These calculated values have been blurred a little, so none is exact.

Within approximate r2SCAN (VASP, relaxed), the change in electron barrier height (ΔΦB,n) for P for Si in plane 5 (site 3, with 4 Si as neighbours) at a contact of amorphous Co0.50Si0.50 on Si, sample 2 comes to about -1.06 eV.
We consider Ni in hcp Co at 700 K, for which the approximate r2SCAN meta-GGA segregation energy at the most favourable site is about 0.29 eV.
Approximate HSE06+SOC predicts the barrier height for holes going from AlAs0.6875P0.3125 to In0.3125Ga0.6875As for the AlAs0.6875P0.3125/In0.3125Ga0.6875As heterojunction on a (001) GaAs substrate to be -0.80 eV.
The value we adopt for the approximate HSE06 hybrid DFT pairing energy (neutral pair from neutral constituents, isolated defects minus complex) of the complex formed by the N interstitial and the C self-interstitial in 4H-SiC (P63mc, #186) (remark: N_i can rearrange into a lower defect) is about 3.33 eV.
